Estimated by a model fitted to DFT

Formula; Symmetry; Case; Method; Remark; Result
HfZrO4; Pc; Ba on Zr's site next to Y on Zr's site, an ordered alloy; estimated HSE06 hybrid DFT; shallow levels aren't counted; (-/3-) charge transition level below the CBM 3.87 eV
4H-silicon carbide; -; interstitial K adjacent to a vanadium dopant on a C site; ML-estimated HSE06 hybrid DFT; shallow levels aren't counted; (2+/+) charge transition level below the CBM 1.69 eV
ferroelectric orthorhombic hafnium oxide; -; Ta dopant on a Hf site adjacent to a Be dopant on a Hf site; estimated HSE06 hybrid DFT; shallow levels aren't counted; (2-/3-) charge transition level below the CBM 0.61 eV
h-boron nitride; P6₃/mmc, No. 194; Se dopant on a N site adjacent to a Ga dopant on a N site; ML-estimated HSE06 hybrid DFT; shallow levels aren't counted; (0/-) charge transition level below the CBM 1.73 eV
Si₂N₂O (disilicon dinitride oxide); Cmc2₁, No. 36; Zr dopant on a Si site adjacent to a P dopant on an O site; ML-estimated HSE06 hybrid DFT; shallow levels aren't counted; (3+/+) charge transition level below the CBM 5.78 eV
alpha-gallium nitride; -; interstitial Be adjacent to interstitial Be; ML-HSE06 hybrid DFT; shallow levels aren't counted; (4+/2+) charge transition level below the CBM 0.67 eV
rutile germanium dioxide; -; vacant O site adjacent to a C dopant on an O site; ML-estimated HSE06 hybrid DFT; shallow levels aren't counted; (0/2-) charge transition level below the CBM 0.29 eV
beta-silicon nitride; P6₃/m, No. 176; Ga dopant on a Si site adjacent to a Cd dopant on a Si site; surrogate HSE06 hybrid DFT; shallow levels aren't counted; (-/2-) charge transition level below the CBM 4.34 eV
hexagonal lanthanum oxide; -; Hf dopant on a La site adjacent to a C dopant on an O site; ML-HSE06 hybrid DFT; shallow levels aren't counted; (-/3-) charge transition level below the CBM 0.12 eV
bixbyite indium oxide; Ia3̄, No. 206; vacant O site adjacent to a Mo dopant on an In site; surrogate HSE06 hybrid DFT; shallow levels aren't counted; (3+/2+) charge transition level below the CBM 0.59 eV
diamond (carbon); -; interstitial N adjacent to As on a lattice site; estimated HSE06 hybrid DFT; shallow levels aren't counted; (2+/+) charge transition level below the CBM 4.85 eV
molybdenite (molybdenum disulfide); P6₃/mmc, No. 194; Re dopant on a Mo site adjacent to a Hf dopant on a Mo site; ML-estimated HSE06 hybrid DFT; shallow levels aren't counted; (0/-) charge transition level below the CBM 1.24 eV